Values estimated by a neural network (not calculations).

ML-r²SCAN run on TbPtIn5 (P4/mmm), (100) surface finished: E_surf = 0.8 J m⁻²
ML-r²SCAN run on DyTaB4 (P6/mmm), (10-13) surface finished: E_surf = 2.8 J m⁻²